Ga35InN39Rb (P3m1)
functional: ML-r2SCAN with spin–orbit coupling
valence spin splitting coefficient α: 0.0464 eV Å

MnPd4Bi5 (P4/mmm)
functional: ML-r2SCAN meta-GGA
elastic constant (C11): 108 GPa

C28H16Cu2F8Y2O10 (P-1)
functional: ML-r2SCAN+rVV10
distance to the next conduction band of its spin: 0.08 eV

NaOSbSr2 (Pnma)
functional: ML-r2SCAN+rVV10
Young's modulus: 81 GPa

F6K2Sn (P21/c)
functional: ML-r2SCAN meta-GGA
electron polaron binding: 214 meV

BaMoO6RbSc (F-43m), Rb vacancy (V_Rb), in the growth limit that most favours this defect
functional: ML-r2SCAN with HSE06 band edges
remark: further charges may be stable
formation energy with Fermi level at valence band top (charge +2): 0.41 eV

I6InK2La (R3)
functional: ML-r2SCAN+rVV10 shifted to the HSE06 gap
onset of direct absorption at 10 per μm: 3.63 eV

BBrCa2O3 (P321), Br vacancy (V_Br), in the growth limit that most favours this defect
functional: ML-r2SCAN with HSE06 band edges
remark: further charges may be stable
formation energy with Fermi level at valence band top (charge +1): -2.94 eV